Approximate values from a learned model for known or invented materials (not simulated directly)

Calculations on BeCu on Si(111), with segregated P with ML-DFT-r2SCAN yield a γ_int of 0.8 J/m^2.